# Estimates from a network trained on simulations (not simulated directly)

1. PbGe0.25Hf0.75O3/Pb0.5Sr0.5HfO3 heterojunction on SrTiO3(001): an ML model of a dielectric-dependent hybrid + spin-orbit coupling (remark: this method failed a lab check) Ev(PbHf0.75Ge0.25O3) - Ev(Sr0.5Pb0.5HfO3) -0.1 eV
2. NaSb0.75Ta0.25O3/KNbO3 heterojunction on BaSn0.5Ge0.5O3(001): an ML model of a dielectric-dependent hybrid + spin-orbit coupling (remark: this method failed a lab check) Ev(NaTa0.25Sb0.75O3) - Ev(KNbO3) -0.5 eV
3. β-Al0.5In0.5GaO3/β-Al1.5In0.5O3 on β-Al1.5In0.25Ga0.25O3(001): an ML model of a dielectric-dependent hybrid + spin-orbit coupling (remark: this method failed a lab check) Ev(β-Al0.5In0.5GaO3) - Ev(β-Al1.5In0.5O3) 0.5 eV
4. Na0.5K0.5NbO3/SrTiO3 heterojunction on CaTiO3(001): an ML model of a dielectric-dependent hybrid + spin-orbit coupling (remark: this method failed a lab check) Ev(K0.5Na0.5NbO3) - Ev(SrTiO3) -0.3 eV
5. PbTiO3/SrZrO3 heterojunction on PrScO3(001): an ML model of a dielectric-dependent hybrid + spin-orbit coupling (remark: this method failed a lab check) Ev(PbTiO3) - Ev(SrZrO3) 1.6 eV
6. KNbO3/PbTiO3 on Sr0.5Pb0.5Ti0.75Ge0.25O3(001): an ML model of a dielectric-dependent hybrid + spin-orbit coupling (remark: this method failed a lab check) Ev(KNbO3) - Ev(PbTiO3) -1.1 eV
7. SrZrO3/NaTaO3 heterojunction on NaTaO3(001): an ML model of a dielectric-dependent hybrid + spin-orbit coupling (remark: this method failed a lab check) Ev(SrZrO3) - Ev(NaTaO3) 0.0 eV
8. Sr0.5Ba0.5TiO3/BaSnO3 heterojunction on SrZr0.5Ti0.5O3(001): an ML model of a dielectric-dependent hybrid + spin-orbit coupling (remark: this method failed a lab check) Ev(Ba0.5Sr0.5TiO3) - Ev(BaSnO3) 0.9 eV
9. SrTi0.5Zr0.5O3/PbTi0.25Sn0.75O3 heterojunction on KTa0.5Nb0.5O3(001): an ML model of a dielectric-dependent hybrid + spin-orbit coupling (remark: this method failed a lab check) Ev(SrZr0.5Ti0.5O3) - Ev(PbSn0.75Ti0.25O3) -0.9 eV
10. SrGeO3/CaTiO3 heterojunction on NdScO3(001): an ML model of a dielectric-dependent hybrid + spin-orbit coupling (remark: this method failed a lab check) Ev(SrGeO3) - Ev(CaTiO3) 0.0 eV
11. BiScO3/PbZr0.5Hf0.5O3 on LaInO3(001): an ML model of a dielectric-dependent hybrid + spin-orbit coupling (remark: this method failed a lab check) Ev(BiScO3) - Ev(PbZr0.5Hf0.5O3) -0.1 eV
12. LaGaO3/YLu0.5Sc0.5O3 heterojunction on PbSnO3(001): an ML model of a dielectric-dependent hybrid + spin-orbit coupling (remark: this method failed a lab check) Ev(LaGaO3) - Ev(YSc0.5Lu0.5O3) -0.2 eV
13. BaZr0.5Sn0.5O3/LaScO3 on LaScO3(001): an ML model of a dielectric-dependent hybrid + spin-orbit coupling (remark: this method failed a lab check) Ev(BaZr0.5Sn0.5O3) - Ev(LaScO3) -0.6 eV
14. β-AlGa0.5In0.5O3/β-Ga0.5Al1.5O3 heterojunction on β-Al0.5Ga1.5O3(001): an ML model of a dielectric-dependent hybrid + spin-orbit coupling (remark: this method failed a lab check) Ev(β-AlIn0.5Ga0.5O3) - Ev(β-Al1.5Ga0.5O3) 0.4 eV
15. PbTiO3/Ba0.5Ca0.5Sn0.75Ge0.25O3 heterojunction on LaAlO3(001): an ML model of a dielectric-dependent hybrid + spin-orbit coupling (remark: this method failed a lab check) Ev(PbTiO3) - Ev(Ba0.5Ca0.5Sn0.75Ge0.25O3) 1.9 eV
16. β-Ga1.5In0.5O3/β-Al0.25In0.25Ga1.5O3 heterojunction on β-Al1.5Ga0.5O3(001): an ML model of a dielectric-dependent hybrid + spin-orbit coupling (remark: this method failed a lab check) Ev(β-In0.5Ga1.5O3) - Ev(β-Al0.25In0.25Ga1.5O3) 0.1 eV